Estimates for ideal, clean interfaces

* VFeSb(110) [F-43m] with a Mg3NF3(100) [Pm-3m] overlayer: surrogate r2SCAN+rVV10 work of separation W_sep 1.09 J m-2
* ZrTe3(001) [P21/m] with a HfRu(111) [Pm-3m] overlayer: surrogate r2SCAN+rVV10 work of separation W_sep 2.33 J m-2
* AlAs(110) [F-43m] with a Hf(0001) [P63/mmc] overlayer: surrogate r2SCAN+rVV10 (remark: this method failed a lab check: work of separation) work of separation W_sep 2.53 J m-2
* Ag2O(110) [Pn-3m] with a SnO2(100) [P42/mnm] overlayer: surrogate r2SCAN+rVV10 work of separation W_sep 1.31 J m-2
* In(001) [I4/mmm] with a SrHg(111) [Pm-3m] overlayer: surrogate r2SCAN+rVV10 work of separation W_sep 1.53 J m-2
* BaGeF6(01-12) [R-3m] with a SiO2(001) [I-42d] overlayer: surrogate r2SCAN+rVV10 work of separation W_sep 1.94 J m-2
* NbIr(101) [P4/mmm] with a Nb6C5(11-1) [C2/m] overlayer: surrogate r2SCAN+rVV10 work of separation W_sep 3.74 J m-2
* Pmmn Cu3Sn(100) on I4/mmm TiH2(101): surrogate r2SCAN+rVV10 work of separation W_sep 1.71 J m-2
* SnS2(0001) [P-3m1] with an AgAlO2(10-10) [P63/mmc] overlayer: surrogate r2SCAN+rVV10 work of separation W_sep 0.32 J m-2
* SrAg5(0001) [P6/mmm] with a Mo3Ge(100) [Pm-3n] overlayer: surrogate r2SCAN+rVV10 work of separation W_sep 2.47 J m-2
* CsH(110) [Fm-3m] with a MoB(001) [I41/amd] overlayer: surrogate r2SCAN+rVV10 (remark: this method failed a lab check: work of separation) work of separation W_sep 0.85 J m-2
* MoO2(010) [P21/c] with a SmRh(111) [Pm-3m] overlayer: surrogate r2SCAN+rVV10 work of separation W_sep 2.57 J m-2
* P4/mmm TiAl(001) on P63/mmc Hf(10-10): surrogate r2SCAN+rVV10 work of separation W_sep 3.95 J m-2
* Pnma SrV2O6(001) on Fm-3m KF(100): surrogate r2SCAN+rVV10 work of separation W_sep 0.31 J m-2
* Pnma NiSi(011) on Fm-3m Ag(111): surrogate r2SCAN+rVV10 work of separation W_sep 2.19 J m-2
* P-3m1 Ti2O(10-10) on Fm-3m NiSi2(111): surrogate r2SCAN+rVV10 work of separation W_sep 3.93 J m-2
* WP2(111) [Cmc21] with a Pt(100) [Fm-3m] overlayer: surrogate r2SCAN+rVV10 work of separation W_sep 3.86 J m-2
* P6/mmm LaGa2(10-12) on Pnma IrSi(011): surrogate r2SCAN+rVV10 work of separation W_sep 2.51 J m-2
* I-4 Ni3P(110) on P42/mnm V8N(100): surrogate r2SCAN+rVV10 work of separation W_sep 4.59 J m-2
* P4/nmm BiOCl(001) on Cmce BaSiN2(010): surrogate r2SCAN+rVV10 work of separation W_sep 0.51 J m-2
* InOF(011) [Fddd] with a WP2(010) [Cmc21] overlayer: surrogate r2SCAN+rVV10 (remark: this method failed a lab check: work of separation) work of separation W_sep 0.85 J m-2
* TbMg(111) [Pm-3m] with a DyH2(111) [Fm-3m] overlayer: surrogate r2SCAN+rVV10 work of separation W_sep 1.39 J m-2
* Ir(111) [Fm-3m] with an In(101) [I4/mmm] overlayer: surrogate r2SCAN+rVV10 work of separation W_sep 3.18 J m-2
* TiSe2(0001) [P-3m1] with an YAg(100) [Pm-3m] overlayer: surrogate r2SCAN+rVV10 work of separation W_sep 2.78 J m-2